Surrogate-model predictions

P63/mmc NbSe2(0001) on Fddd RuAl2(001) by surrogate r²SCAN+rVV10 (remark: this method failed a lab check: work of separation) => work of separation W<sub>sep</sub> 1.28 J m-2
I41/amd Sn(110) on I4/mmm Bi2O2Te(112) by surrogate r²SCAN+rVV10 (remark: this method failed a lab check: work of separation) => work of separation W<sub>sep</sub> 0.61 J m-2